# Values estimated by a neural network (not calculations)

crystal, space group, theory, luminous transmittance T_lum for a 10 nm thin film [%]
Co3PdPt4, #65, ML-r2SCAN, 15.8
Ba2IrPd3Sn4, #115, ML-r2SCAN, 40.9
ZrPt2Ti6, #12, ML-r2SCAN, 18.9
YHfSi2, P21/m, ML-r2SCAN, 27.3
Ta7InTe2, #123, ML-r2SCAN+rVV10, 24.2
Zr6Ga2Pt3Rh4, #127, ML-r2SCAN, 22.3
BaPdGe2, #71, ML-r2SCAN, 34.0
Y2IrZn3, #69, ML-r2SCAN, 33.3
Sr8V6O19, Amm2, ML-r2SCAN, 88
Ca2Mg4CrNi2Pd4, #74, ML-r2SCAN, 30.2
PdSn3P4, I-42m, ML-r2SCAN, 29.0
V3Si2, #15, ML-r2SCAN, 23.3
MgHf2Zr6, #164, ML-r2SCAN, 21.4
NbPd6Zn, #123, ML-r2SCAN, 10.7
La9Ni3Ge4Sb6Rh11, #8, ML-r2SCAN, 27.6
NiYAg6, #69, ML-r2SCAN, 31.1
Nd3Mg9Zn16In3Ag2, #189, ML-r2SCAN, 14.0
Y6Nb2Zn, Pm-3m, ML-r2SCAN, 24.9
Ta2Zn2Ga7FeRh6, P63/mmc, ML-r2SCAN, 22.8
EuCd2P2, #164, ML-r2SCAN, 47.4
Ba2In2Sn2O, #139, ML-r2SCAN, 24.8
Y6PtCo5, #65, ML-r2SCAN, 25.8
VMn2Rh, #123, ML-r2SCAN, 19.4
AgZnAl2, #166, ML-r2SCAN, 13.4